NaSn(NH<sub>2</sub>)<sub>3</sub> (space group P2<sub>1</sub>/c, monoclinic) by ML-r2SCAN+rVV10 -> distance to the next conduction band 0.26 eV
AgGa<sub>3</sub>P<sub>2</sub>Te<sub>2</sub> (space group P-4m2, tetragonal) by ML-r2SCAN+rVV10 -> distance to the next conduction band 0.39 eV
Au<sub>2</sub>InBiO<sub>6</sub> (space group C2/c, monoclinic) by ML-r2SCAN -> distance to the next conduction band 0.26 eV
Ba<sub>2</sub>RhTaO<sub>6</sub> (space group Fm-3m, cubic) by ML-r2SCAN -> distance to the next conduction band 0.00 eV
AgAu<sub>2</sub>F<sub>8</sub> (space group I422, tetragonal) by ML-r2SCAN -> distance to the next conduction band 0.63 eV
LaAuSe<sub>2</sub> (space group Pmn2<sub>1</sub>, orthorhombic) by ML-r2SCAN+rVV10 -> distance to the next conduction band 0.23 eV
VGa<sub>2</sub>F<sub>6</sub> (space group C2/c, monoclinic) by ML-r2SCAN -> distance to the next conduction band 0.82 eV
olivine-type Ca<sub>2</sub>GeS<sub>4</sub> by ML-r2SCAN+rVV10 -> distance to the next conduction band 0.02 eV